Learned estimates of DFT results (not calculations).

When BaMgZnV2O8 (Iba2) is calculated with ML-r²SCANh, the E_form is -2.7 eV atom⁻¹.
When YCu2ScSSe3 (No. 6) is calculated with ML-HSE06, the E_form is -1.4 eV atom⁻¹.